Calculated results with some random noise added

Task: estimate the approximate HSE result for the complex formed by a lutetium-for-hafnium substitution and a niobium-for-hafnium substitution in m-hafnium oxide.
Answer: association energy (neutral pair from neutral constituents, isolated defects minus complex) 3.79 eV